Rough figures, taken from calculations and perturbed at random

tetragonal GeO2, one F atom in place of a host O atom adjacent to a vacancy left by a missing Ge atom by approximate HSE06 (remark: F_O–v_Ge can rearrange into a lower defect; v_Ge(-4) may not be converged; v_Ge can rearrange into a lower defect) -> binding energy (Fermi level at the conduction band's bottom) 2.54 eV
4H-SiC, vacancy-assisted Sn on Si sites (with V_Si) in the 0 charge state, unpaired electrons: 2 by approximate HSE06 -> migration energy (within the (0 0 1) plane) 6.59 eV